Machine-learning estimates, not calculations

{"compound": "zinc-blende GaP", "system": "defect pair of aluminum on the gallium site and silicon on the gallium site", "method": "surrogate HSE06", "pair binding energy (Fermi energy at the conduction band edge, energy released on pairing) [eV]": 0}
{"compound": "anatase (TiO₂)", "system": "defect pair of fluorine on the oxygen site and lithium on the titanium site", "method": "estimated HSE06", "remark": "shallow levels aren't counted", "(0/+) defect level above the top of the valence band [eV]": 1.19}
{"compound": "2H-WSe₂", "system": "defect pair of barium on the tungsten site and chlorine on the selenium site", "method": "ML-predicted HSE06", "pair binding energy (Ba_W′′′ + Cl_Se× ⇌ (Ba_W-Cl_Se)′′′, energy released on pairing) [eV]": 1.63}
{"compound": "monoclinic HfO₂", "system": "defect pair of lutetium on the hafnium site and the oxygen self-interstitial", "method": "ML-HSE06", "pair binding energy (Lu_Hf′ + Oᵢ•• ⇌ (Lu_Hf-Oᵢ)•, energy released on pairing) [eV]": 0.91}
{"compound": "HfSiO4", "space_group": "I41/amd", "system": "B migration by the interstitial mechanism, zircon-type, charge +1", "method": "ML-HSE06", "migration barrier [eV]": 1.37}
{"compound": "GaAs", "space_group": "F-43m", "system": "Co migration by the interstitial mechanism, zinc-blende, charge +2", "method": "ML-r²SCAN", "migration barrier [eV]": 0.48}
{"compound": "β-Si₃N₄", "system": "defect pair of carbon on the nitrogen site and carbon on the silicon site", "method": "surrogate HSE06", "remark": "shallow levels aren't counted", "(3-/-) defect level above the top of the valence band [eV]": 4.92}
{"compound": "alpha-Al₂O₃", "space_group": "No. 167", "system": "defect pair of hafnium on the aluminum site and phosphorus on the oxygen site", "method": "ML-HSE06", "remark": "shallow levels aren't counted", "(4+/5+) defect level above the top of the valence band [eV]": 0.49}
{"compound": "beta-Ga₂O₃", "space_group": "No. 12", "system": "defect pair of indium on the gallium site and a lithium interstitial", "method": "ML-HSE06", "pair binding energy (In_Ga× + Liᵢ• ⇌ (In_Ga-Liᵢ)•, energy released on pairing) [eV]": 0.03}
{"compound": "wurtzite AlN", "space_group": "P63mc", "system": "Cl on N's site next to interstitial Ni", "method": "estimated HSE06", "pair binding energy (neutral pair from neutral constituents, energy released on pairing) [eV]": 0.83}
{"compound": "BN", "space_group": "No. 194", "system": "migration of the cobalt interstitial, hexagonal, neutral charge state", "method": "estimated r²SCAN", "migration barrier [eV]": 0.16}
{"compound": "hexagonal GaN", "system": "defect pair of cadmium on the gallium site and molybdenum on the gallium site", "method": "ML-HSE06", "pair binding energy (Cd_Ga′ + Mo_Ga× ⇌ (Cd_Ga-Mo_Ga)′, energy released on pairing) [eV]": 0.16}
{"compound": "rhombohedral LaAlO3", "space_group": "R-3c", "system": "P on O's site next to interstitial H", "method": "ML-HSE06", "remark": "shallow levels aren't counted", "(4+/6+) defect level above the top of the valence band [eV]": 1.21}
{"compound": "TiC", "space_group": "No. 225", "system": "diffusion of carbon-site zirconium via carbon vacancies, rock-salt", "method": "estimated r²SCAN", "migration barrier [eV]": 4.97}
{"compound": "monoclinic ZrO₂", "system": "defect pair of hafnium on the zirconium site and a vanadium interstitial", "method": "ML-predicted HSE06", "remark": "shallow levels aren't counted", "(2+/3+) defect level above the top of the valence band [eV]": 2.31}
{"compound": "2H-WS₂", "space_group": "No. 194", "system": "defect pair of nitrogen on the sulfur site and yttrium on the tungsten site", "method": "surrogate HSE06", "pair binding energy (Fermi energy at the valence band edge, energy released on pairing) [eV]": 0.78}
{"compound": "CdTe", "space_group": "No. 216", "system": "diffusion of cadmium-site hafnium via cadmium vacancies, zinc-blende, neutral charge state", "method": "ML-predicted r²SCAN", "migration barrier [eV]": 1.37}
{"compound": "InGaZnO₄", "space_group": "No. 10", "system": "defect pair of beryllium on the indium site and manganese on the zinc site, modeled as an ordered alloy", "method": "ML-predicted HSE06", "remark": "shallow levels aren't counted", "(0/+) defect level above the top of the valence band [eV]": 0.82}
{"compound": "Si", "space_group": "Fd-3m", "system": "W migration by the interstitial mechanism, diamond-cubic, charge +1", "method": "surrogate r²SCAN", "migration barrier [eV]": 1.76}
{"compound": "SnO", "space_group": "No. 129", "system": "migration of the hydrogen interstitial, tetragonal, 1- charge state", "method": "ML-estimated r²SCAN", "migration barrier [eV]": 0.57}
{"compound": "SiO₂", "space_group": "No. 154", "system": "migration of the scandium interstitial, α-quartz, 3+ charge state", "method": "ML-predicted r²SCAN", "migration barrier [eV]": 0.51}
{"compound": "zinc-blende SiGe", "space_group": "F-43m", "system": "As on Si's site next to N on Si's site, an ordered alloy", "method": "estimated HSE06", "remark": "shallow levels aren't counted", "(+/2+) defect level above the top of the valence band [eV]": 0.06}
{"compound": "Ge", "space_group": "No. 227", "system": "diffusion of germanium-site silicon via germanium vacancies, diamond-cubic, 2- charge state", "method": "ML-estimated HSE06", "migration barrier [eV]": 1.26}
{"compound": "4H-SiC", "space_group": "P63mc", "system": "C on Si's site next to Pd on C's site", "method": "surrogate HSE06", "pair binding energy (C_Si× + Pd_C•• ⇌ (C_Si-Pd_C)••, energy released on pairing) [eV]": 2.41}
{"compound": "sinoite (Si₂N₂O)", "system": "defect pair of sodium on the silicon site and phosphorus on the silicon site", "method": "surrogate HSE06", "pair binding energy (Na_Si• + P_Si• ⇌ (Na_Si-P_Si)••, energy released on pairing) [eV]": 0.16}
{"compound": "cubic InP", "space_group": "No. 216", "system": "defect pair of beryllium on the indium site and lanthanum on the indium site", "method": "ML-predicted HSE06", "pair binding energy (neutral pair from neutral constituents, energy released on pairing) [eV]": 0.2}
{"compound": "alpha-quartz GeO2", "space_group": "P3121", "system": "Fe on Ge's site next to N on O's site", "method": "ML-HSE06", "pair binding energy (Fermi energy at the conduction band edge, energy released on pairing) [eV]": -1.09}
{"compound": "tetragonal SrTiO3", "space_group": "I4/mcm", "system": "As on O's site next to Zn on Ti's site", "method": "estimated HSE06", "remark": "shallow levels aren't counted", "(-/+) defect level above the top of the valence band [eV]": 1.91}
{"compound": "fluorite CeO₂", "system": "defect pair of gallium on the oxygen site and scandium on the cerium site", "method": "ML-estimated HSE06", "pair binding energy (Ga_O× + Sc_Ce′ ⇌ (Ga_O-Sc_Ce)′, energy released on pairing) [eV]": 1.09}
{"compound": "ordered Hf₀.₅Zr₀.₅O₂", "space_group": "No. 7", "system": "defect pair of arsenic on the hafnium site and a zirconium vacancy, modeled as an ordered alloy", "method": "ML-estimated HSE06", "remark": "shallow levels aren't counted", "(7-/5-) defect level above the top of the valence band [eV]": 5.32}
{"compound": "bixbyite In₂O₃", "system": "defect pair of a cobalt interstitial and a manganese interstitial", "method": "ML-predicted HSE06", "remark": "shallow levels aren't counted", "(+/2+) defect level above the top of the valence band [eV]": 2.22}
{"compound": "Cu₂O", "space_group": "No. 224", "system": "migration of the titanium interstitial, cuprite, neutral charge state", "method": "ML-estimated HSE06", "migration barrier [eV]": 0.66}